Machine-learning estimates, not calculations

ML-r2SCAN+rVV10 predicts that a hexagonal LiPd (10-11)/cubic GaP (110) stack (remark: this method failed a lab check: work of separation) has a work of separation of 1.7 J/m^2.

ML-r2SCAN+rVV10 gives an orthorhombic Mo2C (101)/cubic Fe (111) stack a work of separation of 4.6 J/m^2.

ML-r2SCAN+rVV10 gives a D0a Cu3Al (100)/cubic GaN (110) stack (remark: this method failed a lab check: work of separation) a work of separation of 2.1 J/m^2.

ML-r2SCAN+rVV10 predicts that Fm-3m Cu(111) on P4/mbm Hf3Si2(100) has a work of separation of 3.2 J/m^2.

ML-r2SCAN+rVV10 predicts that a monoclinic TiO (001)/WC-type ZrTe (10-10) stack has a work of separation of 1.2 J/m^2.

ML-r2SCAN+rVV10 predicts that a monoclinic Ta2Te3 (20-1)/antifluorite Ir2P (111) stack has a work of separation of 1.1 J/m^2.

ML-r2SCAN+rVV10 predicts that a rhombohedral Th3N4 (0001)/A-Nd2O3 (0001) stack has a work of separation of 2.3 J/m^2.

ML-r2SCAN+rVV10 predicts that a cubic Mo3Ge (110)/t-HfO2 (100) stack (remark: this method failed a lab check: work of separation) has a work of separation of 2.2 J/m^2.

ML-r2SCAN+rVV10 predicts that a β-CdUO4 (010)/monoclinic SrSiO3 (11-1) stack has a work of separation of 0.9 J/m^2.

ML-r2SCAN+rVV10 predicts that a hexagonal MoSe2 (0001)/monoclinic Al2O3 (100) stack has a work of separation of 0.4 J/m^2.

ML-r2SCAN+rVV10 gives a tetragonal AgLaOS (001)/rhombohedral InGaZnO4 (11-20) stack a work of separation of 1.1 J/m^2.

ML-r2SCAN+rVV10 predicts that a cubic YH2 (110)/body-centered cubic Nb (110) stack has a work of separation of 2 J/m^2.

ML-r2SCAN+rVV10 gives Ce (111)/YVO4 (110) (zircon structure) (remark: this method failed a lab check: a work of adhesion's change between two substrates) a work of separation of 1.9 J/m^2.

ML-r2SCAN+rVV10 gives a cubic ScPt3 (111)/cubic Co2MnSi (110) stack a work of separation of 3.9 J/m^2.

ML-r2SCAN+rVV10 gives an orthorhombic Hf3AlN (021)/cubic Pd3Sn (110) stack a work of separation of 4.2 J/m^2.

ML-r2SCAN+rVV10 gives a fcc Cu (110)/InSe (0001) (P-6m2) stack (remark: this method failed a lab check: work of separation) a work of separation of 0.9 J/m^2.